Machine-learning estimates, not calculations

Formula; Space group; System; Theory; Remark; Result
HfSiO4 (hafnium(IV) silicate); I41/amd; F at an interstitial site paired with a Sr-on-Hf substitution; surrogate HSE; shallow levels aren't counted; transition level below conduction band (0/-1) 6.22 eV
monoclinic hafnium(IV) oxide; P21/c; Fe at an interstitial site paired with Be at an interstitial site; ML-predicted HSE; shallow levels aren't counted; transition level below conduction band (+3/+2) 2.78 eV
4H-SiC; P63mc; Cd on C's site next to S on Si's site; ML-estimated HSE; shallow levels aren't counted; transition level below conduction band (-1/-2) 0.05 eV
C-type yttrium sesquioxide; -; Si-on-Y substitution paired with a P-on-Y substitution; ML-HSE; shallow levels aren't counted; transition level below conduction band (+1/-1) 1.19 eV
2H-tungsten(IV) selenide; P63/mmc; Li at an interstitial site paired with a Hf-on-W substitution; ML-predicted HSE; shallow levels aren't counted; transition level below conduction band (0/-1) 1.28 eV
alpha-quartz germanium(IV) oxide; -; Mg-on-Ge substitution paired with an Al-on-Ge substitution; surrogate HSE; shallow levels aren't counted; transition level below conduction band (+2/+1) 5.1 eV
wurtzite zinc monoxide; P63mc; N-on-O substitution paired with a Hf-on-Zn substitution; ML-HSE; shallow levels aren't counted; transition level below conduction band (+2/+1) 2.44 eV
beta-Si3N4; P63/m; C on N's site next to Sr on Si's site; ML-HSE; shallow levels aren't counted; transition level below conduction band (-2/-3) 1.9 eV